The following values are all machine-learning estimates of the named functional's results, rather than calculations or measurements. Some random noise has been added.

The short answer is that the ML-predicted HSE06 overall binding energy for a vacancy whose nearest neighbours include three Te and one Sb in Si (Fd-3m) (remark: all defects neutral) is 10.23 eV.
Using ML-predicted r2SCAN, we find that the minimum segregation energy (interface minus semiconductor interior, at the most favourable site) for the Ta_i defect at the interface of Ga on SiGe(110) (remark: an idealized interface) is -3.2 eV.
ML-predicted HSE06 predicts the binding energy (neutral pair relative to its separate neutral parts, positive if bound) for the nearest-neighbour pair of the Sc interstitial and a single As atom replacing O in monoclinic HfO2 to be about 3.0 eV.
For an empty Si lattice site paired with the Re-on-Si substitution at nearest-neighbour distance in 4H-SiC, the binding energy (drop in energy from two distant neutral defects to one neutral pair) expected from ML-predicted HSE06 is 1.7 eV.
For the N interstitial at the junction of Pt3Si and Ge(001) (remark: an idealized interface), ML-predicted r2SCAN gives the best-site segregation energy as -1.8 eV.
Within the ML-predicted r2SCAN approximation, the energy of segregation (dopant at the optimal interface site minus dopant in the semiconductor) for the Zr3Au/Ge(001) heterointerface hosting Mg on a host lattice site (remark: an idealized interface) takes the value -2.3 eV.
This section concerns a single Hf interstitial directly beside the Na interstitial in germanium (remark: all defects neutral), whose defect-defect binding energy in ML-predicted HSE06 is 1.24 eV.
For the best-site segregation energy of Y on Ge(001) with the S-on-Ge substitution at the interface (remark: an idealized interface), ML-predicted r2SCAN yields -4.2 eV.
With ML-predicted HSE06, the defect-defect binding energy for Mo at a site normally held by La paired with the B interstitial at nearest-neighbour distance in LaAlO3 (R-3c) (remark: all defects neutral) is 3.5 eV.
At the ML-predicted HSE06 level, the pairwise binding energy for a pair of adjacent defects in SiGe (F-43m) comprising Cr on the Si sublattice and a single Li atom replacing Si (remark: all defects neutral) is 0.7 eV.
Q: What is the ML-predicted HSE06 capture energy (drop in energy on adding one neutral interstitial to the neutral cluster) for an extra Cu atom between lattice sites attached to the SeV cluster in Ge (Fd-3m)? A: about 3.2 eV.
For interstitial vanadium with one Fe atom in place of a host Ge atom as its nearest neighbour in quartz-type GeO2, the pair binding strength (energy by which the neutral pair lies below its separate neutral constituents) expected from ML-predicted HSE06 is 5.7 eV.
If ML-predicted HSE06 is used for Cd on a host lattice site in the first coordination shell of Cr on a host lattice site in Ge, the resulting defect binding energy (pair and separate parts all uncharged, positive means bound) is about 0.4 eV.
ML-predicted r2SCAN puts the dopant segregation energy (best interface site relative to the semiconductor interior, negative if the interface is preferred) for the P_Si substitutional defect at the plane of contact between Rh and Si(111) (remark: an idealized interface) at -1.0 eV.
For reference, the ML-predicted HSE06 pair binding energy (neutral charge states, negative if unbound) for interstitial Pt and Li at a site normally held by Si on neighbouring sites in α-quartz SiO2 is about 8.75 eV.
Using ML-predicted r2SCAN, we find that the interfacial segregation energy for the Zr interstitial at the Si(110) face beneath a layer of ZrH (relaxed from COD 1540981) (remark: an idealized interface) is -2.46 eV.
The work of adhesion (energy per area to part the interface into relaxed surfaces, leaving the impurity where the energy is lower) that ML-predicted r2SCAN+rVV10 assigns to an interface holding 6.7e14 C atoms per square centimetre between Ag(111) and B-ended HfB2(0001) (aluminium diboride structure) (remark: this method has passed no lab check, and failed one on pairs that react) is 1.56 J/m².
